non-crystalline La0.78Al0.22O1.5 by ML-DFT-r2SCAN (remark: a learned potential made the glass) => dielectric constant κ (static) 23